Machine-learning estimates, not calculations

According to estimated HSE06, a nitrogen dopant on an oxygen site next to a nitrogen dopant on an oxygen site (NO–NO) in monoclinic hafnia (remark: shallow levels aren't counted) has a transition level above valence band (+4/+3) of 1.28 eV.